Values estimated by a neural network for known or invented materials:

Compound & Theory & Remark & Mass density (ρ) [g/cm3] \\
\hline
glassy Ge0.1Sb0.25Se0.65 & ML-r2SCAN+rVV10 & a learned potential made the glass & 4.83 \\
glassy In0.58Ti0.25S0.17 & ML-r2SCAN+rVV10 & a learned potential made the glass & 6.11 \\
glassy Hf0.48Si0.35Al0.17O1.92 & ML-r2SCAN+rVV10 & a learned potential made the glass & 5.89 \\
amorphous In34Ga27Ge28Ca11 oxide & ML-r2SCAN+rVV10 & a learned potential made the glass & 5.37 \\
melt-quenched amorphous Cu0.74Ni0.18P0.08 & ML-r2SCAN & a learned potential made the glass & 8.59 \\
amorphous Si62Hf38 oxide & ML-r2SCAN+rVV10 & a learned potential made the glass & 4.62 \\
glassy magnesium germanium hafnium oxynitride (Ge/(Mg+Ge+Hf) = 0.31, Hf/(Mg+Ge+Hf) = 0.22, N/(N+O) = 0.32) & ML-r2SCAN+rVV10 & a learned potential made the glass & 5.47 \\
amorphous C58Al24Si18 oxynitride with 28% N & ML-r2SCAN+rVV10 & a learned potential made the glass & 2.96 \\
glassy Al0.32B0.29Ge0.2Si0.19O1.69 & ML-r2SCAN+rVV10 & a learned potential made the glass & 2.72 \\
amorphous Fe52B16Co20Al12 & ML-r2SCAN & a learned potential made the glass & 6.99 \\
amorphous Zr76Ge16W8 oxide & ML-r2SCAN+rVV10 & a learned potential made the glass & 5.45 \\
melt-quenched amorphous Ni0.76Ta0.19B0.05 & ML-r2SCAN & a learned potential made the glass & 11.33 \\
glassy Al0.96Y0.04O1.5 & ML-r2SCAN+rVV10 & a learned potential made the glass & 3.27 \\
glassy Ti0.77P0.23O2.12 & ML-r2SCAN+rVV10 & a learned potential made the glass & 3.46 \\
amorphous Ge62Al24Zn10Hf4 oxide & ML-r2SCAN+rVV10 & a learned potential made the glass & 4.26 \\
amorphous La76Zr18Hf6 oxide & ML-r2SCAN+rVV10 & a learned potential made the glass & 6.29 \\
melt-quenched amorphous Ni–Ta–P (80 at.% Ni, 10 at.% Ta and 10 at.% P) & ML-r2SCAN & a learned potential made the glass & 10.01 \\
melt-quenched amorphous Ca0.83Fe0.07Si0.1 & ML-r2SCAN & a learned potential made the glass & 2.05 \\
glassy Mg0.54Nb0.29Ga0.17O1.52 & ML-r2SCAN+rVV10 & a learned potential made the glass & 4.23 \\
glassy niobium silicon oxynitride (Si/(Nb+Si) = 0.23, N/(N+O) = 0.44) & ML-r2SCAN+rVV10 & a learned potential made the glass & 4.60 \\
glassy Sn0.85Ga0.09Zn0.06O1.9 & ML-r2SCAN+rVV10 & a learned potential made the glass & 6.46 \\
melt-quenched amorphous Co0.77Hf0.04B0.19 & ML-r2SCAN & a learned potential made the glass & 8.93 \\
glassy Sn0.19As0.65Se0.16 & ML-r2SCAN+rVV10 & a learned potential made the glass & 5.29 \\
glassy silicon lanthanum boron oxynitride (La/(Si+La+B) = 0.19, B/(Si+La+B) = 0.06, N/(N+O) = 0.42) & ML-r2SCAN+rVV10 & a learned potential made the glass & 3.54 \\
melt-quenched amorphous W0.6Ta0.24Co0.16 & ML-r2SCAN & a learned potential made the glass & 16.65 \\
glassy Ge0.18Sb0.16Te0.1Se0.56 & ML-r2SCAN+rVV10 & a learned potential made the glass & 4.72 \\
melt-quenched amorphous Co0.54Ti0.46 & ML-r2SCAN & a learned potential made the glass & 6.77 \\
melt-quenched amorphous Ni0.44Nb0.23Si0.33 & ML-r2SCAN & a learned potential made the glass & 7.31 \\
amorphous Ta58Si32Hf10 oxide & ML-r2SCAN+rVV10 & a learned potential made the glass & 5.95 \\
glassy Hf0.78Zr0.17Ti0.05O2 & ML-r2SCAN+rVV10 & a learned potential made the glass & 8.59 \\
glassy Ti0.59W0.28Nb0.13O2.35 & ML-r2SCAN+rVV10 & a learned potential made the glass & 4.71 \\
glassy Mg0.81Al0.19O1.1 & ML-r2SCAN+rVV10 & a learned potential made the glass & 2.97 \\